# Machine-learning estimates for real and hypothetical materials

[ML-r²SCAN] B₁₆SnSi₇ in I422: predicted energy band gap = 0.7 eV
[ML-r²SCAN+rVV10] La₂Si₃O₉ in P-1: predicted energy band gap = 5.2 eV